Rough figures, taken from calculations and perturbed at random

CdTe, interstitial Li, q = +1, zinc-blende by approximate HSE06 -> migration enthalpy (in all three dimensions) 0.34 eV
BN in P63/mmc, Au interstitial in charge state -1, hexagonal by approximate HSE06 -> energy barrier for diffusion (excluding formation) (within the (0 0 1) plane) 0.29 eV
Ga2O3 in C2/m, vacancy-mediated B diffusion, β-phase, on Ga's site, paired with a vacancy of Ga, charge -3 by approximate r2SCAN -> kinetic barrier to long-range diffusion (along [0 1 0]) 1.93 eV
LaAlO3 in R-3c, migration of interstitial F, rhombohedral, charge -1 by approximate r2SCAN -> rate-limiting migration barrier (in all three dimensions) 0.57 eV
SiC in P63mc, Mo(i) in the +1 charge state, 4H, unpaired electrons: 1 by approximate HSE06 -> migration barrier (within the (0 0 1) plane) 3.67 eV
rutile TiO2, Br atom at an interstitial site with charge -1 by approximate HSE06 (remark: In r2SCAN another form that isn't compact lies up to 0.2 eV below the one that the barrier counts from; The lowest form's or the saddle's largest moves, in the smaller cell and then in HSE06, add up to over 0.8 Å, so HSE06's value is less sure) -> activation energy for migration (in all three dimensions) 1.18 eV
zircon, ZrSiO4, diffusing Ru interstitials with charge +2 by approximate HSE06 (remark: At the highest saddle the closed shell isn't the lowest electronic state; If the spin changes on the way, to 2 unpaired electrons, the barrier in r2SCAN could be as low as 1.82 eV; If the spin changes on the way, to 2 unpaired electrons, the barrier in HSE06 could be as low as 1.93 eV) -> migration energy (along [0 0 1]) 2.37 eV
LiTaO3 in R3c, interstitial Co atom in charge state +1, rhombohedral, unpaired electrons: 2 by approximate r2SCAN -> energy barrier for diffusion (excluding formation) (within the (0 0 1) plane) 1.05 eV